Properties predicted by machine learning for materials that may not exist (not simulated directly)

ML-r2SCAN+rVV10 gives double-layer CoI2 (remark: this method failed a lab check) a W_sep of 0.217 J/m².

ML-hybrid DFT (HSE06) predicts that the (101) face of monoclinic RbUSe2F (P21/m, No. 11) (from the bulk band edges) has an ionization potential (IP) of 5.20 eV.